Surrogate-model predictions for real and hypothetical materials (not first-principles results):

At the ML-r²SCAN level, Sr₂SiIr₂CuAl₂ (space group #115) shows a plasma energy of 4.49 eV.
According to ML-r²SCAN+rVV10, amorphous Ti₀.₇Ta₀.₁₅Zr₀.₁₅O₂.₀₇₅ (remark: a learned potential made the glass) has a gravimetric density of 4.95 g/cm^3.
At the ML-r²SCAN+U level, V₃ScMn₂Mg₈LiO₁₅ (space group #8) shows an estimated band-gap energy of 2.31 eV.
According to ML-r²SCAN+rVV10, Pt(111) on a V-terminated V₂AlC(0001) substrate (remark: this method failed a lab check) has a W_sep of 6.10 J/m2.
According to ML-r²SCAN+U, the (01-12) surface of FeCrO3 (space group R32) has an E_surf of 1.49 J/m2.
At the ML-r²SCAN+rVV10 with HSE06 band edges level, substitutional Mg on the Bi site (MgBi) in ordered Bi₂Se₁.₅S₁.₅ (space group #26) (in the growth regime where the defect forms most readily) (remark: further charges may be stable) shows a defect formation energy E^f for a mid-gap Fermi level of 0.77 eV.
According to ML-r²SCAN, a (101) slab of CuNi₃Mg₄ (space group #139) has a work function of 3.69 eV.
According to ML-r²SCAN, Ca₅SrS₆ (space group #12) has an optical permittivity ε_opt of 4.53.
According to ML-r²SCAN, a (211) slab of FeScC₄ (space group #55) has a work function of 3.98 eV.
At the ML-r²SCAN level, ordered CaSe₀.₈Te₀.₂ (space group #82) shows an estimated band-gap energy of 3.24 eV.
At the ML-r²SCAN with HSE06's shift level, amorphous Si69P21Ba6Na4 oxide (remark: a learned potential made the glass; this method failed a lab check) shows an estimated Tauc optical gap of 7.19 eV.
According to ML-r²SCAN, ordered In₀.₇₅Ga₀.₂₅P (space group #215) (temp. 300 K) has a lattice contribution to thermal conductivity in the isotopically pure limit of 49 W/(m·K).
At the ML-r²SCAN level, Co₅Nb₇Zr₃Ge₃ (space group #69) shows a formation energy of -0.33 eV per atom.
According to an ML model of a dielectric-dependent hybrid with spin–orbit coupling, NaTaₓNb₁₋ₓO₃ (x = 0.25)/KTaO₃ grown on La₀.₅Y₀.₅Ga₀.₂₅Sc₀.₇₅O₃(001) (remark: this method failed a lab check) has a conduction band offset of KTaO₃ with respect to NaTa₀.₂₅Nb₀.₇₅O₃ of 0.28 eV.
At the ML-r²SCAN level, amorphous In₀.₄Zn₀.₃₇Al₀.₂₃O₁.₃₁₅ (remark: a learned potential made the glass) shows a static dielectric constant of 13.1.
According to ML-r²SCAN, LiBiTe2 (space group R-3m) has a static ε_r of 91.
According to ML-r²SCAN+rVV10, Mo(110) on a CaWO₄(001) substrate (remark: this method failed a lab check) has a W_sep of 1.47 J/m2.
At the ML-HSE06 level, Al₅LaTe₄S₄ (space group #1) shows an estimated band-gap energy of 2.50 eV.
At the ML-HSE06 level, amorphous LaMgSiTiOxNy (La:Mg:Si:Ti = 44:25:20:11, O:N = 77:23) (remark: a learned potential made the glass) shows an estimated bandgap with tail states of 3.78 eV.
At the ML-r²SCAN+rVV10 level, the neutral Hg vacancy (VHg) in Hg₂ZnGe₅S₉ (space group #9) (at the Hg-rich extreme) shows a formation energy of 1.10 eV.
At the ML-r²SCAN with HSE06 band edges level, ZrPt₃/α-Ga₂O₃(0001) (remark: this method failed a lab check) shows an electron injection barrier of 0.79 eV.
At the ML model of the study of a defect (r²SCAN, against HSE06's band edges) level, substitutional F on the Se site (FSe) in magnesium selenide (space group #225) (remark: further charges may be stable) shows a mid-gap defect formation energy in the most favourable chemical-potential limit of 0.40 eV.
At the ML-r²SCAN+rVV10 level, V2Se3O14 (space group C2) shows a bulk elastic modulus of 34.1 GPa.
At the ML-HSE06 with spin–orbit coupling level, InₓAl₁₋ₓAs (x = 0.3125)/In₀.₈₇₅Ga₀.₁₂₅As₀.₈₇₅Sb₀.₁₂₅ grown on InP(110) (remark: this method failed a lab check) shows a conduction band offset of In₀.₈₇₅Ga₀.₁₂₅As₀.₈₇₅Sb₀.₁₂₅ with respect to In₀.₃₁₂₅Al₀.₆₈₇₅As of -0.77 eV.
At the ML-r²SCAN+rVV10 level, amorphous Hf57La43 oxynitride with 31% N (remark: a learned potential made the glass) shows a gravimetric density of 8.06 g/cm^3.
At the ML-r²SCAN level, a (111) slab of CrW₂Ta (space group #12) shows a work function of 4.41 eV.
According to ML-r²SCAN, quasi-harmonic to first order, sodium niobium oxide (space group #122) has a r²SCAN orientation-averaged coefficient of linear thermal expansion at room temperature of 13.0 ×10⁻⁶ K⁻¹.
At the ML-r²SCAN+rVV10 with HSE06 band edges level, single-layer HfS₂ supported on Al(100) (remark: this method failed a lab check) shows an electron injection barrier of 0.31 eV.
At the ML-r²SCAN+rVV10 level, amorphous Hf77La18Ti5 oxide (remark: a learned potential made the glass) shows a ΔE_form of -3.74 eV per atom.
According to ML-RPBE, a (100) slab of Hf₃ScN₄ (space group #65) has a nitrogen adsorption energy calculated with the RPBE functional of 0.59 eV.
According to ML-r²SCAN, amorphous In₀.₇Si₀.₂₂La₀.₀₈O₁.₆₁ (remark: a learned potential made the glass) has a static dielectric constant of 14.2.
According to ML-r²SCAN, Zn₄Au₄Sc₃ (space group #71) has a plasma energy of 4.31 eV.